formula & symmetry & case & theory & remark & ΔEf(q = +1) with the Fermi energy at the VBM [eV] \\
\hline
B2Si4O11 & P-1, No. 2 & vacant O site (Va_O), in the growth that favours it most & ML-r2SCAN+rVV10 with HSE06 band edges & further charges may be stable & -0.88 \\